# Surrogate-model predictions for real and hypothetical materials (not calculations)

Li4PtTiO6 in P1
functional: ML-r²SCAN shifted to the HSE06 gap
absorption coefficient at 589 nm from direct transitions: 0.0 per μm

orthorhombic LiPt₂ in Pnma, No. 62
functional: ML-DFT-r2SCAN
mass-specific isochoric heat capacity at 298 K: 0.170 J/(g K)

monoclinic TeS₃O₉ in Cc, No. 9
functional: ML-DFT-HSE06
optical birefringence: 0.153

tetragonal BiAu₂Sb₃ in I4/mmm, No. 139
functional: ML-DFT-r2SCAN
width of the hyperbolic frequency range: 0.000 eV

MgZnSi2As4 in I-4, Ni on Zn's site
functional: ML-r²SCAN, against HSE06's band edges
trap depth of the deepest defect level, relative to the nearest band edge: 0.66 eV

Sr2HfThP4 in P2/m
functional: ML-r²SCAN+SOC
VB spin splitting: 0.00 meV

K6Ba2MnMo2N8 in R3m
functional: ML-DFT-r2SCAN
E(VB) − E(VB−1) in the spin channel of the valence-band maximum: 0.021 eV

monoclinic C₁₀H₁₂Cl₂P₂Si in C2/c, No. 15
functional: ML-r²SCAN+rVV10
longitudinal sound velocity: 3.21 km/s

P6̄m2 MoC(101̄1)/Fm3̄m LaP(100) interface
functional: ML-r²SCAN+rVV10 with HSE06 band edges
remark: this method failed a lab check
EF − Ev at the interface: 0.51 eV

monoclinic SnP₂O₆ in C2/c, No. 15, P-site C
functional: ML-DFT-HSE06
remark: further charges may be stable
(0/1-) CTL below the CBM: 3.73 eV

tetragonal Ni₂WPt in P4/mmm, No. 123
functional: ML-DFT-r2SCAN
650 nm reflectance: 64.0 %

Pb5I2Br8 in R3m
functional: ML-DFT-HSE06
estimated minimum direct band gap with spin-orbit coupling: 2.51 eV

Sr3VCu3W3O20 in Pmm2
functional: ML-r²SCAN+U
mass-specific isochoric heat capacity at 298 K: 0.409 J/(g K)

Y₃₂.₃Ba₉.₆O₅₈.₁ glass
functional: ML-r²SCAN with HSE06's shift
remark: a learned potential made the glass; this method failed a lab check
refractive index at a wavelength of 633 nm: 1.956

orthorhombic InAlN₂ in Pmc2₁, No. 26, H interstitial
functional: ML-DD-RSH-CAM
remark: further charges may be stable
(1+/0) CTL below the CBM: 0.07 eV

monoclinic Na₃ScS₃ in P2₁/c, No. 14
functional: ML-DFT-r2SCAN
volume: 24.2 Å³/atom

tetragonal La₂PtAu₃Zn₄ in P4̄m2, No. 115
functional: ML-DFT-r2SCAN
transverse speed of sound: 1.153 km/s

orthorhombic K₈In₁₂Sn₅Sb₁₀Te₅ in Ima2, No. 46
functional: ML-r²SCAN+rVV10 shifted to the HSE06 gap
refractive index extrapolated to infinite wavelength: 3.56

hexagonal Ba₂Mn₂Sb₂Se in P6₃/mmc, No. 194, at 300 K
functional: ML-r²SCAN+rVV10
thermal diffusivity of the lattice: 2.73 mm²/s

hexagonal Hg₁₀V₃O₁₂(PO₄)₃F₂ in P6̄, No. 174
functional: ML-r²SCAN shifted to the HSE06 gap
RI at 589 nm: 2.08

Cd(0001) bonded to Al-terminated Ta₂AlC(0001)
functional: ML-r²SCAN+rVV10
remark: this method failed a lab check
contact angle: 0 deg

monoclinic La₆CoSi₃ in P2₁/c, No. 14
functional: ML-DFT-r2SCAN
Fermi-surface rms average of vF: 1.95 ×10⁵ m/s

Hf₂₈.₂Zr₅.₁Al₄.₃Si₁.₆O₃₀.₄N₃₀.₄ glass
functional: ML-r²SCAN+rVV10
remark: a learned potential made the glass
bond length (mean): 2.104 angstrom

trigonal HfFeCu₂Ge₄ in P3m1, No. 156
functional: ML-DFT-r2SCAN
imaginary part of the interband dielectric function at 1.25 eV: 36.9

orthorhombic Ce₂VO₅ in Pna2₁, No. 33
functional: ML-r²SCAN+U
μ0M: 0.277 T

Sc3AgFe2P2In in Amm2
functional: ML-DFT-r2SCAN
transverse speed of sound: 3.15 km/s

triclinic Pd₈IrNi₁₅ in P1, No. 1
functional: ML-r²SCAN+rVV10
density ρ: 10.9 g/cm3

triclinic Fr₅Sr₃La₉Bi₁₅PtAu₉ in P1, No. 1
functional: ML-r²SCAN+rVV10
net spin moment: 0.000 μ_B/atom

Fd3̄m ZrW₂(110)/P4₂/mnm MgTa₂O₆(101) interface
functional: ML-r²SCAN+rVV10 with HSE06 band edges
remark: this method failed a lab check
EF − Ev at the interface: 3.88 eV

ScPd6In8 in R-3
functional: ML-DFT-r2SCAN
estimated band gap including spin-orbit coupling: 0.00 eV

monoclinic AcAl₁₅O₂₄ in C2, No. 5
functional: ML-DFT-HSE06
below-gap reflectance: 0.076

orthorhombic V₆Al₅As in Immm, No. 71
functional: ML-DFT-r2SCAN
imaginary part of the interband dielectric function at 5 eV: 10.6